ML-DFT-HSE06 gives interstitial H in zirconium nickel stannide (ZrNiSn) (F-43m, No. 216) (remark: further charges may be stable) an acceptor ionization energy (0/-) of 0.72 eV.

ML-DD-RSH-CAM predicts that Zn on the Ti site in zinc titanium oxide (Zn2Ti3O8) (P4332, No. 212) (remark: further charges may be stable) has an acceptor ionization energy (0/-) of 1.93 eV.

ML-DFT-HSE06 predicts that Ga vacancy in Ga6Se7 (P21/m) (remark: further charges may be stable) has an acceptor ionization energy (0/-) of 0.03 eV.

ML-DFT-HSE06 gives Ni substituting for In in CrVO4-type indium orthovanadate (remark: further charges may be stable) an acceptor ionization energy (0/-) of 1.27 eV.

ML-DD-RSH-CAM predicts that N substituting for S in stannite copper zinc tin sulphide (remark: further charges may be stable) has an acceptor ionization energy (0/-) of 1.26 eV.

ML-DFT-HSE06 gives the N self-interstitial in calcium silicon nitride (CaSiN2) (P63/mmc, No. 194) (remark: further charges may be stable) an acceptor ionization energy (0/-) of 1.51 eV.

ML-DFT-HSE06 gives a Te monovacancy in scandium gold telluride (ScAuTe) (F-43m, No. 216) (remark: further charges may be stable) an acceptor ionization energy (0/-) of 0.34 eV.

ML-DD-RSH-CAM predicts that F substituting for Se in indium(II) selenide (InSe) (P-6m2, No. 187) (remark: further charges may be stable) has an acceptor ionization energy (0/-) of 1.16 eV.

ML-r2SCAN with HSE06 band edges predicts that Ni on O's site in SrSnO3 (I4/mcm) (remark: further charges may be stable) has an acceptor ionization energy (0/-) of 3.22 eV.

ML-DFT-HSE06 predicts that a Se monovacancy in Y2Se2S (Cmcm, No. 63) (remark: further charges may be stable) has an acceptor ionization energy (0/-) of 1.79 eV.

ML-DD-RSH-CAM gives a Zn monovacancy in silver zinc gallium selenide (AgZn2GaSe4) (I-42m, No. 121) (remark: further charges may be stable) an acceptor ionization energy (0/-) of 0.64 eV.

ML-r2SCAN with HSE06 band edges gives Al substituting for Sn in zinc indium tin phosphide (ZnIn2SnP4) (I-42m, No. 121) (remark: further charges may be stable) an acceptor ionization energy (0/-) of 0.02 eV.

ML-r2SCAN with HSE06 band edges predicts that Ni substituting for Bi in barium bismuth oxide (Ba2Bi2O5) (P21/c, No. 14) (remark: further charges may be stable) has an acceptor ionization energy (0/-) of 1.39 eV.

ML-r2SCAN with HSE06 band edges gives Sn on Sb's site in Hf2Pd2AlSb (I-42d) (remark: further charges may be stable) an acceptor ionization energy (0/-) of 0.02 eV.

ML-r2SCAN with HSE06 band edges predicts that Sb substituting for O in Au2(S2O5)(SO3)2 (R-3, No. 148) (remark: further charges may be stable) has an acceptor ionization energy (0/-) of 2.03 eV.

ML-r2SCAN with HSE06 band edges predicts that Sn substituting for Bi in bismuth copper oxide (BiCuO2) (C2/m, No. 12) (remark: further charges may be stable) has an acceptor ionization energy (0/-) of 1.28 eV.